At the ML-r²SCAN+rVV10 level, the (010) facet of triclinic Ge₂₄H₂₀O₂S₁₆Se₈ (P1̄) shows an ionization energy of 5.54 eV. According to ML-r²SCAN+rVV10, single-layer GeSe in contact with Ti₂CCl₂ has an unrelaxed W_sep of 0.27 J m-2. At the ML-DFT-r2SCAN level, paired As-on-Sr and Sr-on-As antisites in monoclinic As₂O₆Sr (C2/c) (charge: 0) shows a formation energy of a pair of neighbouring anti-site defects of 5.41 eV. According to an ML model of a learned potential, SiO₂-La₂O₃-Al₂O₃ glass (molar ratio 78.8:13.3:7.9) has a mass density of 3.24 g/cm³. At the ML-r²SCAN+rVV10 level, Ge3N4 (Fd-3m) shows a modulus of rigidity of 182 GPa. At the ML-DFT-r2SCAN level, Zn15Ni13O28 (P-3) shows a modulus of rigidity of 83 GPa. According to ML-DFT-r2SCAN, amorphous Pb86Bi8Al6 oxide (remark: a learned potential made the glass) has a total dielectric constant (electronic + ionic) of 18.8. At the ML-DFT-r2SCAN level, monoclinic Ag₃YZn (P2₁/m) shows an estimated Eg of 0.00 eV.